These calculated values have been blurred a little, so none is exact

m-HfO2, nearest-neighbor pair of N substituting for O and La substituting for Hf by approximate HSE06 (remark: La_Hf–N_O(+2) has rearranged away from the named sites; the host may rearrange around La_Hf–N_O(+2); La_Hf–N_O(+1) has rearranged away from the named sites; the host may rearrange around La_Hf–N_O(+1)) -> transition level above valence band (+2/+1) 1.19 eV